{"compound": "La4CuGeO", "space_group": "Cmcm", "method": "ML-r²SCAN", "Im ε_inter at ħω = 5 eV": 6.38}
{"compound": "NaMo2Si2N", "space_group": "P4/mmm", "method": "ML-r²SCAN", "Im ε_inter at ħω = 5 eV": 8.6}
{"compound": "Mn2Ni2Ge", "space_group": "Immm", "method": "ML-r²SCAN", "Im ε_inter at ħω = 5 eV": 7.72}
{"compound": "La3Ag4Bi2", "space_group": "C2/m", "method": "ML-r²SCAN", "Im ε_inter at ħω = 5 eV": 7.51}
{"compound": "La3Ce2Si10Ni3Ir4", "space_group": "Cmcm", "method": "ML-r²SCAN", "Im ε_inter at ħω = 5 eV": 9.8}
{"compound": "Ba2AuPt3Sb4", "space_group": "P-4m2", "method": "ML-r²SCAN", "Im ε_inter at ħω = 5 eV": 7.62}
{"compound": "VGe3", "space_group": "Pm-3m", "method": "ML-r²SCAN", "Im ε_inter at ħω = 5 eV": 13.4}
{"compound": "Sr3La3Ga6Au16", "space_group": "P21/c", "method": "ML-r²SCAN", "Im ε_inter at ħω = 5 eV": 6.21}
{"compound": "NbGa3B2", "space_group": "Amm2", "method": "ML-r²SCAN", "Im ε_inter at ħω = 5 eV": 12.5}
{"compound": "La2MgPd4Pb3", "space_group": "P-4m2", "method": "ML-r²SCAN", "Im ε_inter at ħω = 5 eV": 6.68}
{"compound": "CdGaHgAsPd10", "space_group": "P4/mmm", "method": "ML-r²SCAN", "Im ε_inter at ħω = 5 eV": 5.43}
{"compound": "Ca2Pt4Ge3P", "space_group": "C2/m", "method": "ML-r²SCAN", "Im ε_inter at ħω = 5 eV": 7.14}
{"compound": "YPtTl", "space_group": "P-62m", "method": "ML-r²SCAN", "Im ε_inter at ħω = 5 eV": 7.84}
{"compound": "ThAuAl", "space_group": "Cmm2", "method": "ML-r²SCAN", "Im ε_inter at ħω = 5 eV": 8.8}
{"compound": "Hf4Cr3Sn3S11", "space_group": "P-6m2", "method": "ML-r²SCAN", "Im ε_inter at ħω = 5 eV": 9.3}
{"compound": "Sc2CrNi3", "space_group": "P63/mmc", "method": "ML-r²SCAN", "Im ε_inter at ħω = 5 eV": 7.29}
{"compound": "BaCu3In2", "space_group": "P63/mmc", "method": "ML-r²SCAN", "Im ε_inter at ħω = 5 eV": 4.98}
{"compound": "ZrBi2Ru2In3", "space_group": "Amm2", "method": "ML-r²SCAN", "Im ε_inter at ħω = 5 eV": 10.3}
{"compound": "Ti8Ga2GeAsN2", "space_group": "I4/mmm", "method": "ML-r²SCAN", "Im ε_inter at ħω = 5 eV": 9.4}
{"compound": "La15In13Cu2", "space_group": "I4/mmm", "method": "ML-r²SCAN", "Im ε_inter at ħω = 5 eV": 6.57}
{"compound": "La2PdMg4Ga3", "space_group": "P-4m2", "method": "ML-r²SCAN", "Im ε_inter at ħω = 5 eV": 6.21}
{"compound": "PaAu5", "space_group": "F-43m", "method": "ML-r²SCAN", "Im ε_inter at ħω = 5 eV": 7.50}
{"compound": "Mg4Mn3SnPtAu7", "space_group": "Cmm2", "method": "ML-r²SCAN", "Im ε_inter at ħω = 5 eV": 5.12}
{"compound": "La3Zr3Zn4Cu14", "space_group": "P4/mnc", "method": "ML-r²SCAN", "Im ε_inter at ħω = 5 eV": 7.70}
{"compound": "Au5IrBi", "space_group": "P4/mmm", "method": "ML-r²SCAN", "Im ε_inter at ħω = 5 eV": 6.49}
{"compound": "ErHfNi4", "space_group": "F-43m", "method": "ML-r²SCAN", "Im ε_inter at ħω = 5 eV": 7.39}
{"compound": "PdAgAl2", "space_group": "P4/mmm", "method": "ML-r²SCAN", "Im ε_inter at ħω = 5 eV": 5.07}
{"compound": "LaPtBi2", "space_group": "P4/nmm", "method": "ML-r²SCAN+rVV10", "Im ε_inter at ħω = 5 eV": 8.17}
{"compound": "Y2Ga6ZnNb", "space_group": "R-3m", "method": "ML-r²SCAN", "Im ε_inter at ħω = 5 eV": 9.3}
{"compound": "Zr3AlSn8S4", "space_group": "Cmcm", "method": "ML-r²SCAN", "Im ε_inter at ħω = 5 eV": 7.69}
{"compound": "ScPt4B", "space_group": "P6/mmm", "method": "ML-r²SCAN", "Im ε_inter at ħω = 5 eV": 7.67}
{"compound": "SrIr2", "space_group": "Fd-3m", "method": "ML-r²SCAN", "Im ε_inter at ħω = 5 eV": 5.57}